Learned estimates of DFT results for possibly hypothetical materials (not first-principles results)

Compound, Symmetry, Theory, RI at 589 nm (polarization ⊥ c)
tetragonal CoLi6Te4, #137, ML-r²SCAN+U shifted to the HSE06 gap, 2.50
beta-potassium bismuth sulfide, -, ML-r²SCAN shifted to the HSE06 gap with spin–orbit coupling, 3.67
trigonal PdSrO3, #156, ML-r²SCAN shifted to the HSE06 gap, 2.48
hexagonal AmHBr2, #194, ML-r²SCAN+rVV10 shifted to the HSE06 gap, 2.13